Machine-learning estimates, not calculations

Al(110) covered by Sn(110) by estimated r2SCAN+rVV10 -> work of separation 1.53 J m-2
Hf(0001) on orthorhombic perovskite-type CaTiO₃(001) by estimated r2SCAN+rVV10 (remark: this method failed a lab check: a work of adhesion's change between two substrates) -> work of separation 2.46 J m-2
Li(110) on ilmenite-type ZnTiO₃(10−14) by estimated r2SCAN+rVV10 (remark: this method failed a lab check: a work of adhesion's change between two substrates) -> work of separation 1.92 J m-2
Fm-3m Co(110) on F-43m InP(100) by estimated r2SCAN+rVV10 (remark: this method failed a lab check: work of separation) -> work of separation 2.69 J m-2
Hf₂S(10-12) covered by ZrNi₃(10-10) by estimated r2SCAN+rVV10 -> work of separation 4.23 J m-2
BeTe(110) covered by Ca₃WO₆(010) by estimated r2SCAN+rVV10 -> work of separation 1.64 J m-2
Im-3m V(100) on R-3 CaSnF6(01-12) by estimated r2SCAN+rVV10 (remark: this method failed a lab check: work of separation) -> work of separation 2.88 J m-2
CaTiO₃(001) covered by SbI₃(01-12) by estimated r2SCAN+rVV10 -> work of separation 0.39 J m-2
CoSi₂(111) covered by YAg(111) by estimated r2SCAN+rVV10 -> work of separation 2.79 J m-2
Pnnm FeAs2(101) on P-43m Cu3TaTe4(100) by estimated r2SCAN+rVV10 -> work of separation 1.01 J m-2
YCo₅(0001) covered by CuAl(10-1) by estimated r2SCAN+rVV10 -> work of separation 3.87 J m-2
NdSe(100) covered by BaAg₂(011) by estimated r2SCAN+rVV10 -> work of separation 0.72 J m-2
Al₄C₃(0001) covered by RbTmS₂(0001) by estimated r2SCAN+rVV10 -> work of separation 0.21 J m-2
NbPd₃(001) covered by ThRh₃(100) by estimated r2SCAN+rVV10 -> work of separation 6.85 J m-2
I-42d SiO2(001) on Fm-3m Na2Se(110) by estimated r2SCAN+rVV10 -> work of separation 1.35 J m-2
AlP(111)B covered by Ca(111) by estimated r2SCAN+rVV10 (remark: this method failed a lab check: work of separation) -> work of separation 2.25 J m-2